Estimates for ideal, clean interfaces

estimated r²SCAN+rVV10 run on P4/mbm Mo3B2(110) on Pm-3n Nb3Te(110) finished: interfacial work of separation = 6.3 J/m²
estimated r²SCAN+rVV10 run on P63mc MgTe(10-10) on C2/m Ga4GeO8(20-1) finished: interfacial work of separation = 0.8 J/m²
estimated r²SCAN+rVV10 run on tetragonal SrS2(112)/monoclinic As2S3(010) interface finished: interfacial work of separation = 0.5 J/m²
estimated r²SCAN+rVV10 run on cubic K(110)/cubic MgS(100) interface (remark: this method failed a lab check: work of separation) finished: interfacial work of separation = 0.4 J/m²
estimated r²SCAN+rVV10 run on R-3m NaYS2(10-11) on R-3m RbHoS2(11-20) finished: interfacial work of separation = 0.7 J/m²
estimated r²SCAN+rVV10 run on tetragonal YB4(100)/cubic CdS(111)A interface (remark: this method failed a lab check: work of separation) finished: interfacial work of separation = 1.9 J/m²
estimated r²SCAN+rVV10 run on cubic Nb3Sn(100)/orthorhombic Ir2Si(001) interface finished: interfacial work of separation = 4.3 J/m²
estimated r²SCAN+rVV10 run on tetragonal MoO2(100)/rhombohedral Fe2O3(01-12) interface (remark: this method failed a lab check: work of separation) finished: interfacial work of separation = 2.1 J/m²
estimated r²SCAN+rVV10 run on orthorhombic Ag2GeO3(001)/tetragonal AgYTe2(001) interface finished: interfacial work of separation = 1.6 J/m²
estimated r²SCAN+rVV10 run on cubic TaC(100)/tetragonal KInTe2(211) interface (remark: this method failed a lab check: work of separation) finished: interfacial work of separation = 0.7 J/m²
estimated r²SCAN+rVV10 run on Li(110)–α-cristobalite-structured SiO2(111) interface (remark: this method failed a lab check: a work of adhesion's change between two substrates) finished: interfacial work of separation = 1.4 J/m²
estimated r²SCAN+rVV10 run on orthorhombic CrB(010)/tetragonal AlGaAs2(100) [zincblende (110)] interface (remark: this method failed a lab check: work of separation) finished: interfacial work of separation = 2.9 J/m²
estimated r²SCAN+rVV10 run on Sc(0001)–Sr-terminated SrHfO3(101) interface (remark: this method failed a lab check: a work of adhesion's change between two substrates) finished: interfacial work of separation = 1.5 J/m²
estimated r²SCAN+rVV10 run on hexagonal MoS2(0001)/cubic Na2Se(110) interface finished: interfacial work of separation = 0.3 J/m²
estimated r²SCAN+rVV10 run on rhombohedral KHoS2(0001)/rhombohedral La2GeI2(0001) interface finished: interfacial work of separation = 0.2 J/m²
estimated r²SCAN+rVV10 run on orthorhombic Ni2Ge(001)/cubic LuMg(110) interface finished: interfacial work of separation = 4.1 J/m²
estimated r²SCAN+rVV10 run on cubic HoMg(100)/trigonal SrZn2As2(10-11) interface (remark: this method failed a lab check: work of separation) finished: interfacial work of separation = 1.7 J/m²
estimated r²SCAN+rVV10 run on I4/mmm Pa(110) on P63/mcm Zr5Al3C(10-10) finished: interfacial work of separation = 3 J/m²
estimated r²SCAN+rVV10 run on Fm-3m CsF(100) on P42/mnm SnO2(100) finished: interfacial work of separation = 0.3 J/m²
estimated r²SCAN+rVV10 run on Pm-3m BaMoO3(110) on I4/mmm Gd2BiO2(001) finished: interfacial work of separation = 2.1 J/m²
estimated r²SCAN+rVV10 run on hexagonal WSe2(0001)/cubic GaSb(110) interface finished: interfacial work of separation = 0.2 J/m²
estimated r²SCAN+rVV10 run on hexagonal TaGe2(10-11)/tetragonal ZrH2(112) interface finished: interfacial work of separation = 2.5 J/m²
estimated r²SCAN+rVV10 run on Ca(111)–VN(001) interface (remark: this method has passed no lab check, and failed one on pairs that react) finished: interfacial work of separation = 1.6 J/m²
estimated r²SCAN+rVV10 run on Pm-3m PdCu3(100) on Pm-3m LiTl(110) finished: interfacial work of separation = 2.3 J/m²